Estimates only: a machine-learned model predicted what each named method would give, and no value below is a calculation or measurement. Some random noise has been added.

The ML-predicted r2SCAN result for the minimum segregation energy (interface minus semiconductor interior, at the most favourable site) of the NiSb (NiAs type)/Si(001) interface with Be on the Si sublattice (remark: an idealized interface) is about -1.7 eV.
The short answer is that the ML-predicted r2SCAN work of separation (relaxed separated slabs minus the joined interface, per unit area, with the impurity on its preferred side) for the In(101)/Mo-ended SrMoO3(001) (cubic perovskite structure) interface after the addition of 1.38 ML of B (remark: not checked against measurements) is 0.80 J/m2.
ML-predicted HSE06 predicts the binding energy (energy released when two neutral defects form a neutral pair) for the Co_Si substitutional defect next to substitutional N in silicon to be 2.0 eV.
Next is the Ta_Si substitutional defect directly beside substitutional Cl on the Si site in silicon, where ML-predicted HSE06 puts the neutral complex binding energy at 2.0 eV.
For substitutional Zr adjacent to the B_i defect in Ge (Fd-3m), the binding energy (neutral pair relative to its separate neutral parts, positive if bound) expected from ML-predicted HSE06 is 1.5 eV.
For the pair binding energy (neutral charge states, negative if unbound) for bulk 2H-MoS2 with one Ru atom in an interstitial position sitting right next to one Mo atom in an interstitial position, the ML-predicted HSE06 value is 1.4 eV.
